Values estimated by a neural network for materials that may not exist (not first-principles results):

ML-HSE06 with spin–orbit coupling predicts that In0.5625Ga0.4375As/GaSb on AlSb(001) (remark: this method failed a lab check) has a VBM of In₀.₅₆₂₅Ga₀.₄₃₇₅As relative to GaSb of -0.36 eV.

ML-hybrid DFT (HSE06) gives the (100) surface of SiSF2 (Amm2) (from the bulk band edges) an ionization potential (IP) of 8.20 eV.